compound  space group  functional  Poisson's ratio ν
tetragonal Sr-Ca-Mg compound Sr3CaMg4  No. 123  ML-r2SCAN  0.248